Estimates for ideal, clean interfaces

With ML-estimated r2SCAN+rVV10, we obtain for a Co(10-10) [P63/mmc]/CuAlSe2(110) [I-42d] junction (remark: this method failed a lab check: work of separation) a work of interfacial separation of 1.67 J m⁻².